Machine-learning estimates, not calculations

Compound & Method & Remark & Work of separation [J m⁻²] \\
\hline
Mg (0001)/lithium metasilicate-structured Li2SiO3 (100) & ML-predicted r2SCAN+rVV10 & this method failed a lab check: a work of adhesion's change between two substrates & 0.5 \\